Values estimated by a neural network (not calculations):

FeGe/GaSb(110) stack by ML-r²SCAN with HSE06 band edges (remark: this method failed a lab check) -> electron Schottky barrier 0.31 eV
a-LaAlON (23.6 at.% La, 20.9 at.% Al, 33.3 at.% O and 22.2 at.% N) by ML-r2SCAN meta-GGA (remark: a learned potential made the glass) -> formation energy E_f -2.49 eV atom⁻¹
TlCuTiS₃ (Cmcm) by ML-r2SCAN meta-GGA -> electronic dielectric permittivity ε_el (r2SCAN meta-GGA) 12.6
a-Se-Si-Ge (43 at.% Si and 7 at.% Ge, balance Se) by ML-r²SCAN+D3 (remark: a learned potential made the glass) -> formation energy E_f -0.25 eV atom⁻¹
In₄Te₇Se₃ (Pm), (001) surface by ML-r²SCAN+rVV10 -> ionization energy 5.34 eV
Li7Sc3AgTe12 (R3m) by ML-r2SCAN meta-GGA -> E_f -1.01 eV atom⁻¹
Zn₉In₄ (I4/m) by ML-r2SCAN meta-GGA -> plasma frequency ω_p 7.89 eV
Ca₂Sc₃ZnIn₃O₁₂ (Imma) by ML-r2SCAN meta-GGA -> effective mass of electrons 0.42 m₀
P63/mmc Hf2S(10-12) on Fm-3m MgO(100) by ML-r²SCAN+rVV10 with HSE06 band edges (remark: this method failed a lab check) -> electron Schottky barrier 1.95 eV
Zr2V2O (Fd-3m), (311) surface by ML-r2SCAN meta-GGA -> surface energy per unit area 2.02 J m⁻²
amorphous Hf69Zr31 oxynitride with 8% N by ML-r²SCAN with HSE06's shift (remark: a learned potential made the glass; this method failed a lab check) -> predicted band gap energy by the Tauc method 4.27 eV
SrGe₂P₂ (P4₂mc), vacant Sr site by ML-r²SCAN with HSE06 band edges (remark: further charges may be stable) -> (−/0) defect level above the top of the valence band 0.00 eV
crystalline HfTiC2 on amorphous HfSiO4 by ML-r2SCAN meta-GGA (remark: a learned potential made the glass; this method failed a lab check) -> effective workfunction Φ_eff 4.87 eV
KBa₂Bi₃O₉ (P3̄m1) by ML-r2SCAN meta-GGA -> E_f -1.78 eV atom⁻¹
ZnNi₂(PO₄)₂ (P2₁/c), (100) surface by ML-r²SCAN+U+rVV10 -> ionization energy 7.60 eV
tetragonal Y₂Ge₂O₇(001)/tetragonal MnF₂(110) heterojunction by ML-r²SCAN+rVV10 with HSE06 band edges -> E_v(Y₂Ge₂O₇) - E_v(MnF₂) -1.49 eV
Zr₆AgAs₂ (P6̄2m), neutral vacant Zr site, Zr-rich limit by ML-r2SCAN meta-GGA -> formation energy 2.42 eV
TiH2 on GaSb(110) by ML-r2SCAN meta-GGA -> interfacial energy σ 1.11 J m⁻²
HoInO₃ (Pnma) by ML-r2SCAN meta-GGA -> static relative permittivity 28.4
WSi2 on β-Ga2O3(-201) by ML-r²SCAN with HSE06 band edges (remark: this method failed a lab check) -> electron Schottky barrier -0.05 eV
GdAu₃O₆ (P6₃/mmc) by ML-HSE06 hybrid DFT -> high-frequency dielectric constant 5.08
Ti₄PtPd₃ (P4/mmm) by ML-r2SCAN meta-GGA -> predicted bandgap 0.00 eV
Ti3Cr2Mn (P4/mmm) by ML-r2SCAN meta-GGA -> elastic shear modulus 44.8 GPa
LaPd3 on β-Ga2O3(100) by ML-r2SCAN meta-GGA -> interfacial energy σ -1.08 J m⁻²
Zr₃In₃TeSe₃ (P1) by ML-r²SCAN+rVV10 -> elastic shear modulus 31.4 GPa
CdGaAlSiAs₄ (Pc), substitutional Ni on the Cd site by ML-HSE06 hybrid DFT (remark: further charges may be stable) -> (0/+) defect level above the top of the valence band 0.01 eV
YVO3 (P-1) by ML-r²SCAN+U -> predicted bandgap 1.34 eV
HgZnO₂ (Pmc2₁), substitutional Ag on the Hg site by ML-r²SCAN with HSE06 band edges (remark: further charges may be stable) -> (−/0) defect level above the top of the valence band 0.84 eV
La₂MgHgO₆ (R3̄) by ML-r²SCAN+U -> E_f -2.56 eV atom⁻¹
SrCaGa (C2/m) by ML-r2SCAN meta-GGA -> elastic shear modulus 13.7 GPa
a-Se-Si-Sb-S (31 at.% Si, 21 at.% Sb and 11 at.% S, balance Se) by ML-r²SCAN+D3 (remark: a learned potential made the glass) -> formation energy E_f -0.23 eV atom⁻¹
lutetium tantalate (C2/c), Lu vacancy hopping, ion charge: 3, path: the easiest by ML-r²SCAN on a learned potential's paths -> migration barrier E_m 3.22 eV